Surrogate-model predictions

Task: estimate the ML-estimated r2SCAN+rVV10 result for Pm-3n V3Si(100) on R-3m YOF(0001) (remark: this method failed a lab check: work of separation).
Answer: work of separation per unit area 0.78 J m⁻²

Task: estimate the ML-estimated r2SCAN+rVV10 result for Pnnm InS(100) on I-42d AgAlTe2(101).
Answer: work of separation per unit area 0.22 J m⁻²

Task: estimate the ML-estimated r2SCAN+rVV10 result for scandium dodecaboride (110) [Fm3̄m]/scandium monogermanide (001) [Cmcm].
Answer: work of separation per unit area 2.83 J m⁻²

Q: What does ML-estimated r2SCAN+rVV10 give for P-421m BaS3(100) on I4122 CdAs2(100)?
A: The work of separation per unit area is 0.79 J m⁻².

Task: estimate the ML-estimated r2SCAN+rVV10 result for the barium(110)–rock salt-type calcium oxide (110) interface (remark: this method failed a lab check: a work of adhesion's change between two substrates).
Answer: interface separation energy 1.11 J m⁻²

Q: What does ML-estimated r2SCAN+rVV10 give for vanadium dihydride (111) [Fm3̄m]/BaAg₂(011) [Imma]?
A: The work of separation per unit area is 1.16 J m⁻².

Q: What does ML-estimated r2SCAN+rVV10 give for rhodium silicide (110) [P2₁3]/ErMg(110) [Pm3̄m]?
A: The work of separation per unit area is 3.18 J m⁻².

Task: estimate the ML-estimated r2SCAN+rVV10 result for lanthanum(0001) [P6₃/mmc]/strontium fluoride (111) [Fm3̄m] (remark: this method failed a lab check: work of separation).
Answer: work of separation per unit area 0.63 J m⁻²

Q: What does ML-estimated r2SCAN+rVV10 give for Mo₃Te₄(011̄2) [R3̄]/VTc(110) [Pm3̄m]?
A: The work of separation per unit area is 1.7 J m⁻².

Task: estimate the ML-estimated r2SCAN+rVV10 result for strontium stannate (010) [Pnma]/potassium zinc fluoride (100) [Pm3̄m].
Answer: work of separation per unit area 2.11 J m⁻²

Q: What does ML-estimated r2SCAN+rVV10 give for PtSn(101̄0) [P6₃/mmc]/gallium arsenide (110) [F4̄3m] (remark: this method failed a lab check: work of separation)?
A: The work of separation per unit area is 1.43 J m⁻².

Task: estimate the ML-estimated r2SCAN+rVV10 result for Pb(001) on Al-ended Nb2AlC(0001) (211 MAX structure) (remark: this method has passed no lab check, and failed one on pairs that react).
Answer: interface separation energy 1.52 J m⁻²